Machine-learning estimates, not calculations

| formula | case | functional | remark | transition level above valence band (0/-1) [eV] |
|---|---|---|---|---|
| α-Al2O3 | vacant Al site paired with a Cu interstitial | ML-predicted HSE06 | shallow levels aren't counted | 1.96 |